## K₂LiInAs₂ [Cmce], O_As center
ML-DFT-HSE06 results
remark: further charges may be stable
transition level above valence band (+1/0): 1.1 eV

## In₂SiS₅ [P1], vanadium substituting for silicon
ML-r²SCAN with HSE06 band edges results
remark: further charges may be stable
transition level above valence band (+1/0): 0.8 eV

## CdZnS2 [Pna21], Ga on Cd's site
ML-r²SCAN with HSE06 band edges results
remark: further charges may be stable
transition level above valence band (+1/0): 2.7 eV

## La₂Cu₂O₂TeS [P4mm], Zr_La center
ML-DD-RSH-CAM results
remark: further charges may be stable
transition level above valence band (+1/0): 1.9 eV

## HgTc₂O₈ [P-3], Hg_Tc center
ML-r²SCAN with HSE06 band edges results
remark: further charges may be stable
transition level above valence band (+1/0): 1.9 eV

## BaWO₄ [P2₁/c], I_O center
ML-DFT-HSE06 results
remark: further charges may be stable
transition level above valence band (+1/0): 3.8 eV

## Al₂O₃ [R-3c], Ti_Al center
ML-DFT-r2SCAN results
remark: further charges may be stable
transition level above valence band (+1/0): 4.3 eV

## Ag₂BeGeSe₄ [I-4], F_Se center
ML-r²SCAN with HSE06 band edges results
remark: further charges may be stable
transition level above valence band (+1/0): 0.6 eV

## Al₂CS [P-4m2], Hᵢ center
ML-r²SCAN with HSE06 band edges results
remark: further charges may be stable
transition level above valence band (+1/0): 1.1 eV

## Cu₂HfTe₃ [C2/m], Cr_Cu center
ML-r²SCAN with HSE06 band edges results
remark: further charges may be stable
transition level above valence band (+1/0): 0.1 eV

## Mg₂SbN₃ [Cmc2₁], Nᵢ center
ML-DFT-HSE06 results
remark: further charges may be stable
transition level above valence band (+1/0): 1.6 eV

## Cs₂BaHf₂O₆ [I4/mmm], Mg_Ba center
ML-DFT-HSE06 results
remark: further charges may be stable
transition level above valence band (+1/0): 0.7 eV